# Values estimated by a neural network (not calculations)

ML-r2SCAN with HSE06 band edges predicts that a BaSi/AlGaN2(0001) Schottky contact (remark: this method failed a lab check) has an electron barrier of 0.66 eV.